Learned estimates of DFT results for materials that may not exist (not first-principles results):

[ML-r2SCAN] Sc5MgRu4 (P4/mmm): interband part of Im ε(ω) at a photon energy of 1.25 eV = 10.9
[ML-r2SCAN] SrZn3Si3 (R-3m): interband part of Im ε(ω) at a photon energy of 1.25 eV = 14.4
[ML-r2SCAN] Ba2CuLa2 (P2/m): interband part of Im ε(ω) at a photon energy of 1.25 eV = 26.3
[ML-r2SCAN] Mg2CuGa5 (R3): interband part of Im ε(ω) at a photon energy of 1.25 eV = 63
[ML-r2SCAN] Cr9V10Mn3Ge2 (Cmmm, no. 65): interband part of Im ε(ω) at a photon energy of 1.25 eV = 27.9
[ML-r2SCAN] Al8Rh3Cu3 (Pmmn, no. 59): interband part of Im ε(ω) at a photon energy of 1.25 eV = 24.7
[ML-r2SCAN] Pr4Ru2PdZn (R-3m): interband part of Im ε(ω) at a photon energy of 1.25 eV = 32.9
[ML-r2SCAN] Al5Ir (Pmma, no. 51): interband part of Im ε(ω) at a photon energy of 1.25 eV = 33.0
[ML-r2SCAN] HfV2Al3 (P6/mmm): interband part of Im ε(ω) at a photon energy of 1.25 eV = 30.3
[ML-r2SCAN] Zn2Nb3N (P4_132, no. 213): interband part of Im ε(ω) at a photon energy of 1.25 eV = 34.9
[ML-r2SCAN] PdLa6N4 (P-4m2): interband part of Im ε(ω) at a photon energy of 1.25 eV = 11.7
[ML-r2SCAN] Pt2Ru6In3Mn4F (Pmm2, no. 25): interband part of Im ε(ω) at a photon energy of 1.25 eV = 34.4
[ML-r2SCAN] Pt4Pd3Ni (Cmcm, no. 63): interband part of Im ε(ω) at a photon energy of 1.25 eV = 44.2
[ML-r2SCAN] Ga8TeSe5 (F-43m): interband part of Im ε(ω) at a photon energy of 1.25 eV = 10.8
[ML-r2SCAN] Ni16Zr6Si7 G-phase: interband part of Im ε(ω) at a photon energy of 1.25 eV = 31.4
[ML-r2SCAN] Sn2Ga8In4Sc5 (Cmcm, no. 63): interband part of Im ε(ω) at a photon energy of 1.25 eV = 46.7